Estimated by a model fitted to DFT

LaRh₂(111) with a ThN(111) overlayer; ML-r2SCAN+rVV10; interface separation energy 2.49 J/m2
AlP(100) with a Ba₃GeO(010) overlayer; ML-r2SCAN+rVV10; interface separation energy 1.86 J/m2
WC(11-20) with a NbGa₃(101) overlayer; ML-r2SCAN+rVV10; interface separation energy 3.75 J/m2
cubic LaAlO₃(110) with a VIr₃(111) overlayer; ML-r2SCAN+rVV10 (remark: this method failed a lab check: work of separation); interface separation energy 1.58 J/m2
SrCl₂(111) with a trigonal GeO₂(10-11) overlayer; ML-r2SCAN+rVV10; interface separation energy 0.75 J/m2
Pd₂Ge(10-10) with a TiSi(001) overlayer; ML-r2SCAN+rVV10; interface separation energy 3.68 J/m2
Pbam Y4C5(010) on I4/m Nb5Se4(110); ML-r2SCAN+rVV10; interface separation energy 2.01 J/m2
NiB(110) with a Ti₃AlN(111) overlayer; ML-r2SCAN+rVV10; interface separation energy 4.44 J/m2
Ni(001) on YOF(0001) (rhombohedral oxyfluoride structure); ML-r2SCAN+rVV10 (remark: this method failed a lab check: a work of adhesion's change between two substrates); work of interfacial separation per unit area 0.67 J/m2
Al(001) bonded to LaAlO₃(10−14) (rhombohedral perovskite type); ML-r2SCAN+rVV10 (remark: this method failed a lab check: a work of adhesion's change between two substrates); work of interfacial separation per unit area 1.27 J/m2
Os(0001) bonded to Na₂O(110) (antifluorite type); ML-r2SCAN+rVV10 (remark: this method failed a lab check: a work of adhesion's change between two substrates); work of interfacial separation per unit area 1.19 J/m2
AlN(11-20) with a ThTe(110) overlayer; ML-r2SCAN+rVV10 (remark: this method failed a lab check: work of separation); interface separation energy 1.23 J/m2